A fitted model's guesses for real and hypothetical materials

Cs3ScP2 (space group Ibam), at 300 K | ML-r2SCAN+rVV10 | lattice contribution to thermal conductivity in the isotopically pure limit: 0.83 W/(m·K)
rhombohedral PdMoSr3O6 (space group R-3c), temp. 300 K | ML-DFT-r2SCAN | lattice contribution to thermal conductivity in the isotopically pure limit: 2.88 W/(m·K)
K2Sn2O3 (space group R-3m), at 300 K | ML-DFT-r2SCAN | lattice contribution to thermal conductivity in the isotopically pure limit: 1.93 W/(m·K)
rhombohedral Cu3SbTe3 (space group R-3), temp. 300 K | ML-r2SCAN+rVV10 | lattice contribution to thermal conductivity in the isotopically pure limit: 0.86 W/(m·K)
trigonal Ba2SeCl2 (space group P-3m1) | ML-r2SCAN+rVV10 | isotope-pure κph at T = 300 K, averaged over directions (BTE, r2SCAN): 2.62 W/(m·K)
monoclinic Be5Rb4Cs6Te10 (space group Cc), temperature: 300 | ML-r2SCAN+rVV10 | isotope-pure κph at T = 300 K, averaged over directions (BTE, r2SCAN): 0.240 W/(m·K)
tetragonal B2TeSe4 (space group I4/m), temp. 300 K | ML-r2SCAN+rVV10 | lattice contribution to thermal conductivity in the isotopically pure limit: 7.3 W/(m·K)
monoclinic Co2LuTm3O8 (space group C2/c), temp. 300 K | ML-r2SCAN+U | lattice contribution to thermal conductivity in the isotopically pure limit: 5.8 W/(m·K)
rhombohedral H14C8NO2 (space group R-3), temp. 300 K | ML-DFT-r2SCAN | lattice contribution to thermal conductivity in the isotopically pure limit: 1.78 W/(m·K)
orthorhombic Zn3Ra3S2O4 (space group Amm2) | ML-DFT-r2SCAN | isotope-pure κph at T = 300 K, averaged over directions (BTE, r2SCAN): 1.93 W/(m·K)
triclinic In10Si2Ge3O20F10 (space group P-1) | ML-DFT-r2SCAN | isotope-pure κph at T = 300 K, averaged over directions (BTE, r2SCAN): 3.7 W/(m·K)
monoclinic PbTl2GeS4 (space group P2_1/c), temp. 300 K | ML-DFT-r2SCAN | lattice contribution to thermal conductivity in the isotopically pure limit: 0.40 W/(m·K)
LiTlMoS4 (space group P2/m), temperature: 300 | ML-r2SCAN+rVV10 | isotope-pure κph at T = 300 K, averaged over directions (BTE, r2SCAN): 0.67 W/(m·K)
orthorhombic CaTiAl2O6 (space group Pnma), temp. 300 K | ML-DFT-r2SCAN | lattice contribution to thermal conductivity in the isotopically pure limit: 8.4 W/(m·K)
tetragonal Ag2Y2CaO5 (space group P4_2/m), temp. 300 K | ML-DFT-r2SCAN | lattice contribution to thermal conductivity in the isotopically pure limit: 5.0 W/(m·K)
orthorhombic Sn3In4Hf3Te12Se10 (space group Cmc2_1), temp. 300 K | ML-r2SCAN+rVV10 | lattice contribution to thermal conductivity in the isotopically pure limit: 1.03 W/(m·K)
tetragonal Pt2Ga2Zn2Ba7S5O5 (space group P4mm), temp. 300 K | ML-DFT-r2SCAN | lattice contribution to thermal conductivity in the isotopically pure limit: 1.92 W/(m·K)
Bi2MgS4 (space group C2/m), at 300 K | ML-DFT-r2SCAN | lattice contribution to thermal conductivity in the isotopically pure limit: 1.94 W/(m·K)
rhombohedral SrZrSc2O6 (space group R-3), temp. 300 K | ML-DFT-r2SCAN | lattice contribution to thermal conductivity in the isotopically pure limit: 5.9 W/(m·K)
rhombohedral SnLuMn2O6 (space group R3), temp. 300 K | ML-r2SCAN+U | lattice contribution to thermal conductivity in the isotopically pure limit: 6.8 W/(m·K)
tetragonal SnGa4Sb2Te (space group I-4), temperature: 300 | ML-DFT-r2SCAN | isotope-pure κph at T = 300 K, averaged over directions (BTE, r2SCAN): 12.8 W/(m·K)
monoclinic KNSe4 (space group C2), temperature: 300 | ML-r2SCAN+rVV10 | isotope-pure κph at T = 300 K, averaged over directions (BTE, r2SCAN): 0.52 W/(m·K)
orthorhombic PdSrO3 (space group C222_1), temp. 300 K | ML-DFT-r2SCAN | lattice contribution to thermal conductivity in the isotopically pure limit: 6.6 W/(m·K)
tetragonal In5CuS8 (space group P-4m2) | ML-DFT-r2SCAN | isotope-pure κph at T = 300 K, averaged over directions (BTE, r2SCAN): 4.7 W/(m·K)